At the ML-DFT (r2SCAN) level, W with Mg in solid solution (750 K) shows a free energy of segregation to grain boundaries of -0.74 eV.